A fitted model's guesses (not calculations):

We ran ML-r2SCAN on LaSiO3 (P-31m) and found that its electronic contribution to the dielectric constant is 3.9.
When K₃RbAs₄PbO₁₃ (I222) is calculated with ML-HSE06, the electronic contribution to the dielectric constant is 2.8.
We ran ML-r2SCAN on Au₃Mn (Pmmn) and found that its formation energy from the elements is -0.2 eV atom⁻¹.
We ran ML-r2SCAN+rVV10 with HSE06 band edges on the tetragonal PbTiO₃(100)/Sr₂SnS₄(010) interface and found that its valence-band edge of PbTiO₃ above that of Sr₂SnS₄ is -0.2 eV.
We ran ML-r2SCAN, quasi-harmonic to first order on BiTaO₄ (bismuth tantalate) (P3̄m1) and found that its average linear CTE at 300 K (r2SCAN) is 7 ×10⁻⁶ K⁻¹.
We ran ML-r2SCAN+rVV10 with HSE06 band edges on the 1L WSSe (S side down)/NiTe₂ interface (remark: this method failed a lab check) and found that its electron Schottky barrier is 0.6 eV.
When amorphous B72Si12H16 at 1.640 g/cm³ is calculated with ML-r2SCAN (remark: a learned potential made the glass), the ε(0) is 10.
When InNa₃P₂ (P2₁/c) is calculated with ML-r2SCAN+rVV10, the hole mass is 1.0 m_e.
We ran ML-RPBE on the (100) surface of Zn2GeHfP4 (I-4) and found that its H adsorption energy (RPBE) is 0.0 eV.
When the RbCl(100)/CuInSe₂(101) interface is calculated with ML-r2SCAN+rVV10 with HSE06 band edges, the valence-band edge of RbCl above that of CuInSe₂ is -2.4 eV.
We ran ML-r2SCAN with HSE06 band edges on nitrogen substituting for oxygen in SrZr₂TiAs₂WO₁₅ (Pbcn) (remark: further charges may be stable) and found that its E(0/−) - E_VBM is 2.1 eV.
When TaLaOx glass (Ta:La = 53:47) is calculated with ML-r2SCAN with HSE06's shift (remark: a learned potential made the glass; this method failed a lab check), the estimated Tauc band gap is 5.1 eV.
When a neutral missing tellurium atom in Cd₂HgNa₂Te₄ (C2/c) (Te-rich) is calculated with ML-r2SCAN+rVV10, the E_form is 1.6 eV.
When 2L-Nb₂S is calculated with ML-r2SCAN+rVV10 (remark: this method failed a lab check), the separation work is 0.55 J/m2.
When the 1L SnSe₂/Pd(110) interface is calculated with ML-r2SCAN+rVV10, the rigid work of separation is 2.3 J/m2.
We ran ML-r2SCAN on ordered Ba₀.₆₈₇₅Sr₀.₂₅Ca₀.₀₆₂₅O (P1) and found that its K0 is 77 GPa.
When Bi₂Co₂NbSc (Pmn2₁) is calculated with ML-rev-vdW-DF2, the estimated band-gap energy is 0.8 eV.
We ran ML-r2SCANh on Ca₁₅PoS₁₄ (P1̄) (remark: without LO-TO splitting) and found that its highest optical phonon frequency at Γ is 305 cm⁻¹.
We ran ML-r2SCAN with hybrid band edges on amorphous Ru0.9Al0.1O1.95 on monolayer WSe2 (remark: a learned potential made the glass; this method failed a lab check) and found that its conduction-band edge of Ru₀.₉Al₀.₁O₁.₉₅ above that of WSe₂ is -0.4 eV.
We ran ML-r2SCAN on AlNi₆Sc₁₂ (Im3̄) and found that its formation energy from the elements is -0.4 eV atom⁻¹.
When TiNbTc2Pd2F3 (P4/nmm) is calculated with ML-r2SCAN, the plasma frequency ωp is 3.9 eV.
When SbSCl (antimony sulfochloride) (C2/m) (temperature: 300) is calculated with ML-r2SCAN+rVV10, the r2SCAN-BTE orientationally averaged lattice thermal conductivity at 300 K in the isotopically pure limit is 1.7 W/(m·K).
When Ga₂₀Au₁₁K (P4/mmm) is calculated with ML-HSE06, the estimated band-gap energy is 0.0 eV.
We ran ML-r2SCAN+rVV10 on Cu₃In₂Tl₅Hf₅S₁₅ (P3) (at 300 K) and found that its isotopically pure lattice thermal conductivity is 0.6 W/(m·K).
When TaPt2I2Cl6 (C2/m) (at 300 K) is calculated with ML-r2SCAN+rVV10, the isotopically pure lattice thermal conductivity is 1.1 W/(m·K).
We ran ML-RPBE on the (411) face of RhLa₄H₈ (Ima2) and found that its O adsorption energy (RPBE) is -2.2 eV.
When Ge–Te–Se glass (29 at.% Ge, 26 at.% Te and 45 at.% Se) is calculated with ML-r2SCAN+rVV10 (remark: a learned potential made the glass), the Young's modulus is 17 GPa.
When the Ga₀.₈₇₅In₀.₁₂₅As/AlP₀.₂₅As₀.₇₅ heterojunction grown on Al₀.₈₁₂₅Ga₀.₁₈₇₅P(001) is calculated with ML-HSE06 + SOC (remark: this method failed a lab check), the conduction-band edge of AlAs₀.₇₅P₀.₂₅ above that of In₀.₁₂₅Ga₀.₈₇₅As is -0.3 eV.
When Dy/Pt site exchange in Pt₂DyGe₂ (P4/nmm) (charge: 0) is calculated with ML-r2SCAN, the formation energy of a close antisite pair is 3.3 eV.
We ran ML-r2SCAN on Mn/V site exchange in MnVNb₂ (Fm3̄m) (charge: 0) and found that its formation energy of a close antisite pair is -0.1 eV.
When the (100) face of ThCu₂K₂Te₄ (C2/m) is calculated with ML-r2SCAN, the VBM depth below vacuum is 3.3 eV.
We ran ML-HSE06 + SOC on the InAs/In₀.₀₆₂₅Al₀.₆₈₇₅Ga₀.₂₅As₀.₁₈₇₅Sb₀.₈₁₂₅ heterojunction grown on InP(001) (remark: this method failed a lab check) and found that its valence-band edge of InAs above that of In₀.₀₆₂₅Al₀.₆₈₇₅Ga₀.₂₅As₀.₁₈₇₅Sb₀.₈₁₂₅ is -0.3 eV.